# Output of a DFT surrogate for known or invented materials

1. MgAl4Zn3Pt4 [F-43m]: ML-r2SCAN interband ε2 (0.75 eV) 50.9
2. VAl4Zn3 [P4/mmm]: ML-r2SCAN interband ε2 (0.75 eV) 47.5
3. Y3Mn2Al3Ga5Fe8Pt6 [P4/nmm, tetragonal]: ML-r2SCAN interband ε2 (0.75 eV) 44.4
4. YSc4Mn5 [P63/mmc, hexagonal]: ML-r2SCAN interband ε2 (0.75 eV) 40.0
5. LaNiIrSb2 [P4/nmm, tetragonal]: ML-r2SCAN interband ε2 (0.75 eV) 31.9
6. TaNb6Co11Ni [Pc]: ML-r2SCAN interband ε2 (0.75 eV) 64
7. IrMnAs [P21/c, monoclinic]: ML-r2SCAN interband ε2 (0.75 eV) 32.8
8. Mn3Sn2S2 [R-3m, rhombohedral]: ML-r2SCAN interband ε2 (0.75 eV) 32.8